Q: What does ML-r²SCAN give for neptunium pentafluoride (NpF5) [I4/m, #87]?
A: The r2SCAN gap without the coupling is 1.57 eV.

Q: What does ML-r²SCAN give for Cs7Y [Fm-3m, #225]?
A: The lowest plasmon is 4.4 eV.

Task: estimate the ML-r²SCAN result for PdScZn11 [C2/m, #12].
Answer: cohesive energy 2.08 eV/atom

Task: estimate the ML-r2SCAN with spin–orbit coupling result for Al2K2O6Os [C2/m, #12].
Answer: r2SCAN gap with the coupling 0.66 eV